Output of a DFT surrogate for known or invented materials (not simulated directly)

Q: What does ML-r²SCAN+rVV10 give for C₆H₁₈Cl₂N₂O₂Zn (space group No. 4)?
A: The hole effective mass along c is 8.1 mₑ.